Surrogate-model predictions

At the ML-predicted r2SCAN+rVV10 level, Cu (001)/SiO2 (110) (rutile structure) (remark: this method failed a lab check: a work of adhesion's change between two substrates) shows a W_sep of 0.93 J m-2.

At the ML-predicted r2SCAN+rVV10 level, MAX-phase Zr2InN (0001) on NaCl-type NdTe (100) shows a W_sep of 1.94 J m-2.

At the ML-predicted r2SCAN+rVV10 level, L12 ScRh3 (100) on D03 LaMg3 (100) shows a W_sep of 3.7 J m-2.

At the ML-predicted r2SCAN+rVV10 level, cubic Pd13Te3 (111) on trigonal Ti6O (0001) shows a W_sep of 4.53 J m-2.